Crystal & Space group & Case & Method & Result \\
\hline
PdTi₆S₁₂ & C2/m & (100) surface plane & ML-RPBE & RPBE-calculated nitrogen adsorption energy ΔE_N* 1.28 eV \\
NbPtAuZn & P4mm & (113) surface plane & ML-DFT-r2SCAN & C adsorption energy (r2SCAN) 2.11 eV \\
Ti2Al2Ga & Cmmm & (311) surface & ML-BEEF-vdW, on RPBE's structures & E_ads of CO (BEEF-vdW) -1.97 eV \\
Hf₅ZrN₆ & P6₃/mmc & (112̄1) surface plane & ML-BEEF-vdW, on RPBE's structures & E_ads of CO (BEEF-vdW) -1.90 eV \\